According to ML-r2SCAN+rVV10, BaCa2Se3 in Immm has an estimated VBM–CBM gap of 2.2 eV.